melt-quenched amorphous In₂₄S₅₅Se₂₁
functional: ML-r2SCAN+rVV10
remark: a learned potential made the glass
energy of formation: -0.29 eV atom⁻¹

Pb₂(BO₃)Br (P321, no. 150)
functional: ML-r²SCAN
total (electronic + ionic) dielectric constant: 13.4